Properties predicted by machine learning

Formula & Space group & Method & Result \\
\hline
Rb3AuPb4 & Pmmn & ML-DFT-r2SCAN & rigidity modulus 6.4 GPa \\
Sn2Sb6Te9S2 & P3 & ML-r2SCANh & ion-clamped dielectric constant 22.1 \\